Surrogate-model predictions for materials that may not exist

Q: What does ML-r2SCAN+rVV10 give for amorphous Cr57Al33As10 oxide (remark: a learned potential made the glass)?
A: The formation energy is -2.38 eV/atom.

Q: What does ML-r2SCAN+rVV10 give for a-P₂O₅-Al₂O₃-SiO₂-SnO₂ (22 mol% Al₂O₃, 22 mol% SiO₂ and 20.5 mol% SnO₂, balance P₂O₅) (remark: a learned potential made the glass)?
A: The formation energy is -2.59 eV/atom.

Q: What does ML-r2SCAN+rVV10 give for a-Ge₄₇Se₄₇As₆ (remark: a learned potential made the glass)?
A: The formation energy is -0.10 eV/atom.

Q: What does ML-r2SCAN+rVV10 give for a-Si₀.₆₁Mg₀.₃Ge₀.₀₉O₁.₂₄N₀.₃₁ (remark: a learned potential made the glass)?
A: The formation energy is -2.45 eV/atom.